The (02-21) face of Ge3Sb4Se9S3 in R3c was studied in an ML model of the study of adsorption in HSE06+D4 (starting from r2SCAN+rVV10's structures), where its oxygen adsorption energy E_ads at the HSE06-D4 level equals 1.30 eV.